# Surrogate-model predictions for possibly hypothetical materials

Task: estimate the ML-DFT-r2SCAN result for Cu8ZnIn2 (No. 12).
Answer: σ_abs/V for a small spherical nanoparticle in water at λ = 700–1350 nm 1.61 μm²/μm³

Q: What does ML-r2SCAN+U give for FeSeF (No. 84) (T = 300 K)?
A: The percentage of κ_lat carried by phonon coherences is 5.8.

Q: What does ML-DFT-r2SCAN give for Ca2Au3Sb (No. 25)?
A: The spectral extent of optical hyperbolicity is 0.005 eV.

Task: estimate the ML-DFT-r2SCAN result for Hf4Ti2Tc16Ru8O3 (No. 160).
Answer: E_coh 6.45 eV atom⁻¹